| formula | method | remark | static dielectric constant ε0 |
|---|---|---|---|
| amorphous 81SiO2-14.9B2O3-4.2P2O5 (mol%) | ML-r²SCAN | a learned potential made the glass | 3.73 |